Properties predicted by machine learning for possibly hypothetical materials (not first-principles results)

With an ML model of the study of adsorption in HSE06 (starting from r2SCAN's structures), we obtain for the (102) face of orthorhombic FeMn<sub>12</sub>Si<sub>3</sub> (Pmmm) an adsorption energy of F by HSE06 of -1.43 eV.
Calculations on YAcTc2O10 (P-4m2) with ML-HSE06 hybrid DFT yield a predicted band gap of 3.09 eV.